Surrogate-model predictions

{"formula": "Hf3Al3C5 (0001) [P63/mmc] with a CuAl2 (110) [I4/mcm] overlayer", "xc": "ML-r²SCAN+rVV10", "work of separation [J m-2]": 2.44}